Machine-learning estimates, not calculations

| formula | symmetry | case | functional | remark | E(−/2−) - E_VBM [eV] |
|---|---|---|---|---|---|
| 2H-molybdenum disulphide | No. 194 | Sn_Mo-Al_Mo pair | ML-HSE06 hybrid DFT | shallow levels aren't counted | 0.41 |